Estimates for ideal, clean interfaces

Crystal	Method	Remark	Work of separation [J/m²]
film of IrO2(100) on AgGaSe2(101)	ML-predicted r²SCAN+rVV10	this method failed a lab check: work of separation	1.39
film of NbGa3(112) on PtGe2(010)	ML-predicted r²SCAN+rVV10	-	2.18
Fm-3m Cu(110) on P21/m NbSe3(10-1)	ML-predicted r²SCAN+rVV10	-	1.2
film of NbRuSb(110) on KDyS2(10-14)	ML-predicted r²SCAN+rVV10	-	0.96